{"compound": "Zn3Ta", "space_group": "Pm-3n", "method": "ML-PBEsol", "predicted band gap [eV]": 0.0}
{"compound": "As5Al3S", "space_group": "P63/mcm", "method": "ML-r2SCAN", "formation energy [eV per atom]": -0.4}
{"compound": "ZrN(100)/ScN(100) interface", "method": "ML-r2SCAN+rVV10 with HSE06 band edges", "remark": "this method failed a lab check", "electron barrier [eV]": -0.1}
{"compound": "amorphous SiO2/HfO2 gate stack with 50% In–50% Ta oxide dipole layer", "method": "ML-r2SCAN", "remark": "a learned potential made the glass; this method failed a lab check; the HfO2 is largely crystalline", "threshold shift [V]": -0.12}